Surrogate-model predictions

| Formula | Space group | System | Functional | Remark | Result |
|---|---|---|---|---|---|
| hcp cobalt | P63/mmc, #194 | vanadium–vacancy pair moving on the cobalt sublattice | surrogate r²SCAN | - | migration barrier 0.81 eV |
| β-Si3N4 | - | O at an interstitial site in the first coordination shell of an interstitial Li atom | ML-estimated HSE06 | - | binding energy of the complex formed via Li_i(+1) + O_i(0) → Li_i–O_i(+1) 0.58 eV |
| 3C-SiC | - | substitutional In on the C site directly beside a single Ga atom replacing C | surrogate HSE06 | - | binding energy associated with Ga_C(-1) + In_C(0) → Ga_C–In_C(-1) 0.41 eV |
| 2H-WS2 | P63/mmc | nearest-neighbor pair of an oxygen atom at an interstitial site and a titanium atom occupying a tungsten site | estimated HSE06 | - | binding energy (Fermi level at the conduction band's bottom) -0.38 eV |
| wurtzite GaN | - | Mo_Ga substitution beside aluminum on the gallium site | estimated HSE06 | - | pair binding energy for a Fermi level at mid-gap 0 eV |
| monoclinic ZrO2 | P21/c | Si substituting for Zr and substitutional Ge on the Zr site on neighbouring sites | ML-HSE06 | - | binding energy of the pair in charge state +2 0.43 eV |
| zinc-blende GaP | - | substitutional Sb on the Ga site and Ta at a site normally held by Ga on neighbouring sites | ML-HSE06 | shallow levels aren't counted | thermodynamic charge transition level (+4/+3) from the valence band 0.08 eV |
| zinc-blende GaAs | - | nearest-neighbour configuration of a single Ga vacancy and the Ni_i defect | ML-estimated HSE06 | - | equilibrium binding energy at mid-gap 1.55 eV |